Rough figures, taken from calculations and perturbed at random

Ag (space group Fm-3m), Al_Ag–V_Ag complex, fcc
functional: approximate r2SCAN
migration barrier (in all three dimensions): 0.72 eV

SiC, Sb atom at an interstitial site carrying total charge +3, 4H
functional: approximate r2SCAN
energy barrier for diffusion (excluding formation) (within the (0 0 1) plane): 4.11 eV

CdTe (space group F-43m), Cl on the Te site paired with a Te vacancy [+1], zinc-blende
functional: approximate HSE06
remark: The lowest form's or the saddle's largest moves, in the smaller cell and then in HSE06, add up to over 0.8 Å, so HSE06's value is less sure
diffusion barrier (in all three dimensions): 1.5 eV

Ir, Sn substituting Ir and migrating via a Ir vacancy, fcc
functional: approximate r2SCAN
rate-limiting migration barrier (in all three dimensions): 3.25 eV

TiO2 (space group I41/amd), interstitial Ru diffusion, anatase, charge +2
functional: approximate HSE06
energy barrier for diffusion (excluding formation) (in all three dimensions): 1.22 eV

rutile GeO2, vacancy-assisted S on O sites (with V_O) in the 0 charge state
functional: approximate HSE06
migration barrier (in all three dimensions): 3.31 eV

MgO (space group Fm-3m), Br_i carrying total charge -1, rock-salt
functional: approximate HSE06
energy barrier for diffusion (excluding formation) (in all three dimensions): 1.34 eV

HfO2, interstitial W atom with charge +2, monoclinic
functional: approximate r2SCAN
remark: The program warned of excitonic_instability at the lowest form or on the highest hop, so an electronic state may not be the lowest; At the highest saddle the closed shell isn't the lowest electronic state; If the spin changes on the way, to 2 unpaired electrons, the barrier in r2SCAN could be as low as 2.65 eV; If the spin changes on the way, to 2 unpaired electrons, the barrier in HSE06 could be as low as 2.78 eV
migration barrier (along [1 0 1]): 3.22 eV

SrTiO3 (space group I4/mcm), interstitial As diffusion, tetragonal, charge +5
functional: approximate r2SCAN
activation energy for migration (in all three dimensions): 1.66 eV

Al2O3 (space group C2/m), interstitial As diffusion, θ-phase, charge -1
functional: approximate r2SCAN
migration enthalpy (along [0 1 0]): 0.24 eV

Sc2O3 (space group Ia-3), interstitial N atoms [-3], bixbyite
functional: approximate r2SCAN
remark: In r2SCAN a form with the displaced host atom further from the guest, or the host further rearranged, lies up to 0.3 eV below the lowest compact form
energy barrier for diffusion (excluding formation) (in all three dimensions): 2.14 eV

W, interstitial B atom, bcc
functional: approximate r2SCAN
migration barrier (in all three dimensions): 1.59 eV